Predictions of a model fitted to DFT for materials that may not exist (not simulated directly):

Compound	Symmetry	Case	Functional	Remark	Result
YScAuS7Br2	P2/c	-	ML-r2SCAN	-	electron effective mass 3.1 m_e
(010)-oriented PRu₅Ta₂ surface	Pbam	-	ML-r2SCAN	-	work function 4.55 eV
InVO(PO4)	P-1	-	ML-r²SCAN+U	without LO-TO splitting	highest zone-center phonon 1063 cm-1
AlBO₃	C2/c	-	ML-r²SCAN+U and HSE06	-	electronic permittivity 2.98
Y5Mg4Zr	P4/mmm	-	ML-r2SCAN	-	plasma frequency 2.68 eV
NbPd3	Pm-3m	-	ML-r2SCAN	-	bulk modulus 210 GPa
LaS₁₂Sc₆Y	C2	titanium-on-yttrium substitution	ML-DD-RSH-CAM	further charges may be stable	transition level above valence band (+1/0) 1.45 eV
2L-MgTl₂Te₄	-	-	ML-r²SCAN+rVV10	this method failed a lab check	work of separation 0.286 J/m²